Predictions of a model fitted to DFT for real and hypothetical materials.

crystal	symmetry	theory	shear modulus of elasticity [GPa]
Ga<sub>9</sub>In<sub>2</sub>Zn<sub>12</sub>Al<sub>3</sub>	R-3m	ML-r²SCAN	20.3
NiAg<sub>2</sub>F<sub>6</sub>	C2/m	ML-r2SCAN+U	18.9
Pt<sub>4</sub>Pd<sub>8</sub>FeGaTb<sub>3</sub>	Immm	ML-r²SCAN	54
CdK<sub>2</sub>GeS<sub>4</sub>	I-4	ML-r2SCAN+rVV10	10.8
RuSbAs	P2<sub>1</sub>/c	ML-r2SCAN+rVV10	101
CdPdGd	P-62m	ML-r²SCAN	26.1
ZrCaTeO<sub>6</sub>	P312	ML-r2SCAN+rVV10	51
Al<sub>2</sub>Co<sub>6</sub>Zr<sub>3</sub>Hf	R3m	ML-r²SCAN	81
Bi<sub>2</sub>CaO<sub>4</sub>	Cm	ML-r²SCAN	23.0
Ba15SrCd8O24	P1	ML-r2SCAN+U	28.7
Bi<sub>3</sub>Sn	Im-3m	ML-r2SCAN+rVV10	17.0
Pd<sub>3</sub>Mn<sub>2</sub>	P4/nmm	ML-r2SCAN+U	63
Ti<sub>2</sub>SF	P-6m2	ML-r²SCAN	80
NaLiAg2Te2	P4/n	ML-r²SCAN	13.2
NbOs2	P63/mmc	ML-r²SCAN	118
lead difluoride (PbF<sub>2</sub>)	P6<sub>3</sub>/m	ML-r2SCAN+rVV10	19.9
Co<sub>5</sub>Ca<sub>3</sub>Sr<sub>2</sub>C<sub>5</sub>	R-3m	ML-r²SCAN	39.5
Zr<sub>2</sub>HfRb<sub>6</sub>As<sub>2</sub>N<sub>4</sub>	Cmce	ML-r²SCAN	15.1
SrBa<sub>2</sub>Te<sub>3</sub>S<sub>8</sub>	Fmm2	ML-r2SCAN+rVV10	13.2
Cs<sub>9</sub>AsSe<sub>3</sub>	Pm-3m	ML-r2SCAN+rVV10	6.0
Mo<sub>2</sub>ZrC<sub>3</sub>	P6<sub>3</sub>/mmc	ML-r²SCAN	202
zinc(II) nitrate (Zn(NO<sub>3</sub>)<sub>2</sub>)	R3	ML-r²SCAN	13.6
trinickel silicide (Ni<sub>3</sub>Si)	P4/mmm	ML-r²SCAN	110
TlSc<sub>6</sub>P<sub>2</sub>Se<sub>3</sub>	C2/m	ML-r²SCAN	52